{"compound": "AlCu2NbSc4", "space_group": "I-42m", "method": "ML-r2SCAN", "shear modulus [GPa]": 37.3}
{"compound": "BLuO2Se", "space_group": "Cmc21", "system": "O vacancy", "method": "ML-DD-RSH-CAM", "remark": "further charges may be stable", "transition level above valence band (0/-1) [eV]": 4.00}
{"compound": "ordered Ga0.75Al0.25N", "space_group": "Cm", "system": "substitutional Mg on the Al site", "method": "an ML model of the study of a defect (r2SCAN, against HSE06's band edges, with one trapped carrier's self-interaction removed)", "remark": "further charges may be stable", "defect's formation energy in mid-gap, under the growth that favours it [eV]": 0.70}
{"compound": "Ca6MoS8", "space_group": "Fm-3m", "system": "(100) surface", "method": "ML-r2SCAN", "surface energy [J/m2]": 0.43}
{"compound": "Al2Sc12Zn7", "space_group": "P3", "system": "(0001) face", "method": "an ML model of the study of adsorption in HSE06 (starting from r2SCAN's structures)", "adsorption energy of OH by HSE06 [eV]": -2.54}
{"compound": "Na7NbO6", "space_group": "R3", "method": "ML-r2SCAN", "electronic permittivity by r2SCAN": 2.97}
{"compound": "Zn0.625Mg0.375S0.875Te0.125–SiGe (Ge content 46.875%) heterointerface, (001) orientation, at the in-plane lattice constant of Si0.34375Ge0.65625", "method": "ML-HSE06 with spin–orbit coupling", "remark": "this method failed a lab check", "electron barrier from the first layer into the second [eV]": -0.31}
{"compound": "As3Ga7O21Si3", "space_group": "Cc", "system": "(2 0 -1) face, from the bulk band edges", "method": "ML-HSE06", "ionization energy [eV]": 8.33}
{"compound": "Ibam Ti6Ge5(010) on Pm-3m TiIr3(100)", "method": "ML-r2SCAN+rVV10", "remark": "this method failed a lab check", "work of separation [J/m²]": 5.03}
{"compound": "H-terminated diamond(111) covered by YSi", "method": "ML-r2SCAN with HSE06 band edges", "remark": "this method failed a lab check", "electron barrier [eV]": 3.58}
{"compound": "Im-3m Li(110) grown on P63/mmc Pt2B(0001)", "method": "ML-r2SCAN+rVV10", "remark": "this method failed a lab check", "work of separation [J/m²]": 3.00}
{"compound": "C0.74H0.21Si0.05 glass (mass density 2.087 g cm⁻³)", "method": "ML-r2SCAN+rVV10", "remark": "a learned potential made the glass", "formation energy [eV/atom]": 0.36}
{"compound": "B4Hf3Ta", "space_group": "Cmmm", "method": "ML-r2SCAN+rVV10", "bulk modulus [GPa]": 227}
{"compound": "NaLi2AsS4", "space_group": "I-42m", "system": "(100) surface, from the bulk band edges", "method": "ML-HSE06", "ionization energy [eV]": 7.17}
{"compound": "MgCu2 on 6H-SiC(0001)", "method": "ML-r2SCAN", "interface energy [J/m²]": 1.59}
{"compound": "AlGaAs (Al content 87.5%)–InAlAs (In content 43.75%) heterointerface, (001) orientation, at the in-plane lattice constant of GaAs", "method": "ML-HSE06 with spin–orbit coupling", "remark": "this method failed a lab check", "electron barrier from the first layer into the second [eV]": 0.00}